- BaSnF6(11-20) (R-3) covered by KSmS2(10-14) (R-3m): ML-r2SCAN+rVV10 (remark: this method failed a lab check) interfacial work of separation 0.52 J/m²
- monoclinic Cs2NaBAs2 (#12): ML-DFT-r2SCAN high-frequency dielectric constant ε∞ (r2SCAN) 4.50